## Bi3IrO7 (C2221)
ML-hybrid DFT (HSE06) results
predicted band gap: 0.13 eV

## amorphous Y62Ge38 oxynitride with 15% N
ML-hybrid DFT (HSE06) results
remark: a learned potential made the glass
predicted Eg including tail states: 4.15 eV